Formula  Space group  System  Theory  Remark  Result
ScRhS  No. 198  Sn_S, in the growth that favours it most  ML-r2SCAN with HSE06 band edges  further charges may be stable  formation energy with Fermi level in mid gap 2.00 eV
amorphous Ca0.7Sc0.3O1.15 on GaN  -  -  ML-r2SCAN with hybrid band edges  a learned potential made the glass; this method failed a lab check  electron barrier 1.36 eV
amorphous Pt57Nb17Al14Si12 oxide  -  -  ML-r2SCAN+rVV10  a learned potential made the glass  formation energy -2.06 eV/atom
K0.5Ag0.5NbO3/LaAlO3 on a (001) SrHfO3 substrate  -  -  an ML model of a dielectric-dependent hybrid with spin–orbit coupling  this method failed a lab check  electron barrier from the first layer into the second 2.10 eV
P-421c Pd4S(001)/Pm-3m LuMg(100)  -  -  ML-r2SCAN+rVV10  this method failed a lab check  work of separation 4.98 J/m²
IrAuZn2  No. 65  (010)-oriented surface  ML-r2SCAN meta-GGA  -  surface energy 1.27 J/m2
HgY2S4  Pnma  (011) surface  ML-r2SCAN meta-GGA  -  ionization energy 6.10 eV
CeAlSn  No. 189  -  ML-r2SCAN meta-GGA  without LO-TO splitting  highest zone-center phonon frequency 284 cm-1